Surrogate-model predictions for known or invented materials:

Within ML-r2SCAN+rVV10, SiAsTe glass (atomic ratio Si:As:Te = 18:41:41) (remark: a learned potential made the glass) is found to have a formation energy relative to the pure elements of 0.06 eV per atom.

bilayer Pd5GeI2 was studied in ML-r2SCAN+rVV10 (remark: this method failed a lab check), where its separation energy per unit area equals 0.396 J/m2.

Antisite phosphorus on the gallium sublattice in cubic gallium aluminum phosphide (GaAl3P4) in P-43m (growth conditions most conducive to defect formation) was studied in ML-r2SCAN with HSE06 band edges (remark: further charges may be stable), where its defect formation enthalpy with the Fermi energy at midgap equals 1.63 eV.

Within ML-r2SCAN+rVV10 with HSE06 band edges, MgSiN2 (100) covered by Pt (111) is found to have a barrier height Φ_Bn of 3.65 eV.